Surrogate-model predictions

Q: What does ML-estimated HSE06 give for Br at an O site paired with an extra, interstitial Ga atom in β-Ga2O3?
A: The equilibrium binding energy at the conduction band's bottom is -0.32 eV.

Q: What does surrogate HSE06 give for interstitial Mn in the first coordination shell of Mn on the C sublattice in 4H-SiC?
A: The binding energy (positive if they attract) (Mn_C(0) + Mn_i(+1) → Mn_C–Mn_i(+1)) is 1.66 eV.

Task: estimate the estimated HSE06 result for a vacancy of O next to interstitial Na in θ-Al2O3.
Answer: charge-conserving binding energy for v_O(0) + Na_i(-1) → v_O–Na_i(-1) 1.34 eV

Q: What does surrogate HSE06 give for the first-neighbour pair formed by a vacant Hf site and a single Al atom replacing Hf in baddeleyite-type HfO2?
A: The charge-neutral pair binding energy is 1.17 eV.